According to ML-DFT (r2SCAN), AcPt<sub>5</sub> (F-43m) has an interband contribution to ε<sub>2</sub> at 1 eV of 39.5.
According to ML-r2SCAN+SOC, C16H8S4Te4 (C2) has a linear spin-splitting coefficient for holes of 0.1825 eV Å.
According to ML-DFT (r2SCAN), BrNa<sub>6</sub>PS<sub>5</sub> (Cc) has a frequency of the strongest IR mode of 497 cm⁻¹.
According to ML-hybrid DFT (HSE06), O<sub>4</sub>SrY<sub>2</sub> (Cmcm) has an electronic polarizability of 11.8 Å³ per formula unit.
According to ML-DFT (r2SCAN), CoO<sub>6</sub>Sc<sub>3</sub> (R-3) (absolute temperature 300 K) has a volumetric heat capacity at constant volume of 2.77 MJ/(m³ K).
According to ML-hybrid DFT (HSE06), NaCa2IO6 (P21/c) has an estimated min. direct gap (incl. SOC) of 5.12 eV.
At the ML-DFT (r2SCAN) level, PtSi<sub>8</sub> (I4/mmm) shows a DOS at the Fermi level of 0.144 per eV per atom.
According to ML-DFT (r2SCAN), B<sub>2</sub>Ba<sub>2</sub>Ir<sub>7</sub>La (R-3m) has a bulk modulus divided by modulus of rigidity of 2.91.